According to ML-DFT (r2SCAN), Cu73Ni27 metallic glass (remark: a learned potential made the glass) has a volumetric mass density of 8.94 g/cc.
At the ML-DFT (r2SCAN) level, amorphous Mo35Nb42Ca23 (remark: a learned potential made the glass) shows a volumetric mass density of 6.07 g/cc.